Surrogate-model predictions

According to ML-predicted HSE06, Si-site In next to Si-site Sn in beta-silicon nitride has a binding energy of the complex for (In_Si–Sn_Si)⁻³ formed from In_Si⁻¹ + Sn_Si⁻² (> 0 is attractive) of -0.81 eV.
According to ML-predicted HSE06, Ca on Zr's site next to interstitial Fe in monoclinic ZrO2 (space group P21/c) has a binding energy of the complex for (Ca_Zr–Feᵢ)⁻² formed from Ca_Zr⁻² + Feᵢ⁰ (> 0 is attractive) of 0.31 eV.